ML estimates for materials that may not exist.

Q: What does ML-r2SCAN+rVV10 with HSE06 band edges give for monolayer SnS2 on Os(0001) (remark: this method failed a lab check)?
A: The n-type Schottky barrier height is 0.76 eV.

Task: estimate the ML-r2SCAN+rVV10 with HSE06 band edges result for PtTe2 monolayer in contact with Cr(100) (remark: this method failed a lab check).
Answer: n-type Schottky barrier height 1.18 eV

Q: What does ML-r2SCAN+rVV10 with HSE06 band edges give for PdSe2 monolayer in contact with PtTe (remark: this method failed a lab check)?
A: The n-type Schottky barrier height is 1.10 eV.

Task: estimate the ML-r2SCAN+rVV10 with HSE06 band edges result for WSSe monolayer (Se side down) in contact with NiSi2(111) (remark: this method failed a lab check).
Answer: n-type Schottky barrier height 1.13 eV

Q: What does ML-r2SCAN+rVV10 with HSE06 band edges give for WSSe monolayer (Se side down) in contact with In(101) (remark: this method failed a lab check)?
A: The n-type Schottky barrier height is 0.70 eV.

Q: What does ML-r2SCAN+rVV10 with HSE06 band edges give for monolayer MoSi2N4 on Bi(01-12) (remark: this method failed a lab check)?
A: The n-type Schottky barrier height is 0.38 eV.

Task: estimate the ML-r2SCAN+rVV10 with HSE06 band edges result for WSSe monolayer (S side down) in contact with NiSi2(110) (remark: this method failed a lab check).
Answer: n-type Schottky barrier height 0.87 eV

Q: What does ML-r2SCAN+rVV10 with HSE06 band edges give for BiOCl monolayer in contact with Ti(10-11) (remark: this method failed a lab check)?
A: The n-type Schottky barrier height is 0.50 eV.

Q: What does ML-r2SCAN+rVV10 with HSE06 band edges give for monolayer MoSSe (Se side down) on Ca2N (remark: this method failed a lab check)?
A: The n-type Schottky barrier height is 0.44 eV.

Q: What does ML-r2SCAN+rVV10 with HSE06 band edges give for GaSe monolayer in contact with Sb(01-12) (remark: this method failed a lab check)?
A: The n-type Schottky barrier height is 0.86 eV.

Q: What does ML-r2SCAN+rVV10 with HSE06 band edges give for monolayer SnO on Nb(100) (remark: this method failed a lab check)?
A: The n-type Schottky barrier height is 1.91 eV.

Q: What does ML-r2SCAN+rVV10 with HSE06 band edges give for Sb2Te3 monolayer in contact with Ag(110) (remark: this method failed a lab check)?
A: The n-type Schottky barrier height is -0.32 eV.